Calculated results with some random noise added

| Crystal | Space group | Case | Theory | Result |
|---|---|---|---|---|
| monoclinic HfO2 | - | complex formed by Sc incorporated on the Hf sublattice and F incorporated on the O sublattice | approximate hybrid DFT (HSE06) | complex binding energy (> 0 is attractive) for (F_O-Sc_Hf)^1- formed from F_O^0 + Sc_Hf^1- 0.5 eV |
| α-Al2O3 | R-3c | Hf on Al's site next to a vacancy of Al | approximate hybrid DFT (HSE06) | double donor level (1+/2+) below E_c 7.87 eV |